# Neural-network predictions for real and hypothetical materials

Compound & Space group & System & Theory & Remark & Result \\
\hline
AlCrBiO$_{6}$ & P4$_{2}$nm, tetragonal & - & ML-HSE06 & - & estimated band gap 1.78 eV \\
C$_{16}$H$_{16}$O$_{2}$S & P$\bar{1}$, triclinic & Te-for-S substitution (TeS), in the growth environment that most promotes this defect & ML-r²SCAN with HSE06 band edges & further charges may be stable & formation energy with Fermi level in mid gap 0.32 eV \\
monolayer PdS2 on HfTe2 & - & - & ML-r²SCAN+rVV10 with HSE06 band edges & this method failed a lab check & electron barrier 0.87 eV \\
AlPSb (Sb content 93.75%)/GaSb heterojunction, (110) orientation, at the in-plane lattice constant of In$_{0.9375}$Ga$_{0.0625}$P & - & - & ML-HSE06 + spin-orbit coupling & this method failed a lab check & electron barrier from the first layer into the second 0.08 eV \\
TlFeSe$_{3}$ & Pnma, orthorhombic & - & ML-r2SCAN & - & formation energy -0.31 eV/atom \\
Li$_{3}$PO$_{4}$ & Pnma, orthorhombic & - & ML-r2SCAN & - & electronic permittivity 2.42 \\
In$_{0.1875}$Al$_{0.8125}$As$_{0.25}$Sb$_{0.75}$/In$_{0.125}$Ga$_{0.875}$As$_{0.125}$Sb$_{0.875}$ heterojunction, (001) orientation, at the in-plane lattice constant of GaSb & - & - & ML-HSE06 + spin-orbit coupling & this method failed a lab check & electron barrier from the first layer into the second -0.63 eV \\
TaAs$_{2}$(100)/OsAl$_{2}$(001) Schottky contact & - & - & ML-r²SCAN+rVV10 with HSE06 band edges & this method failed a lab check & electron barrier 0.41 eV \\